Estimates, from a fitted model

For each compound: ML-estimated band gap [eV]; ML-estimated compression modulus [GPa]; ML-estimated thermal conductivity [W/(m K)]; ML-estimated characteristic Debye temperature [K]
K<sub>0.03</sub>Rb<sub>2.97</sub>Sb 1.01, 12.5, 0.63, 130
H0.9Br0.1 8.63, 3.37, 2.52, 170
CsTiSbSe<sub>2</sub>O<sub>9</sub> 3.57, 37.9, 1.49, 310
BAs0.99P0.01 1.80, 145, 682, 660
Sr2Ca2Al4O10 6.15, 133, 2.63, 570
Eu<sub>2</sub>Sc<sub>2</sub>Al<sub>5</sub>PO<sub>16</sub> 3.62, 179, 4.57, 610
CsInS3 2.62, 19.7, 0.79, 170
I-4 Ag<sub>2</sub>BeGeSe<sub>4</sub> 1.97, 57, 0.65, 220
Cd<sub>3</sub>AsSe<sub>4</sub>I 2.14, 29.4, 0.56, 160
Ba(CaN)2 2.06, 61, 2.31, 320
Zn<sub>0.75</sub>Ba<sub>0.25</sub>O 3.51, 110, 2.95, 370
CsNiCl1.2Br1.8 2.82, 19.4, 0.80, 150
Cd<sub>0.97</sub>Cu<sub>0.03</sub>BiClO<sub>2</sub> 3.02, 49.7, 1.37, 210
Sr<sub>3</sub>Cu<sub>2</sub>(ClO<sub>2</sub>)<sub>2</sub> 1.45, 77, 3.05, 350
Cmcm CaScAgSe<sub>3</sub> 1.74, 56, 1.10, 240
Tl<sub>0.06</sub>Na<sub>0.94</sub>BiSe<sub>2</sub> 0.68, 37.4, 0.66, 200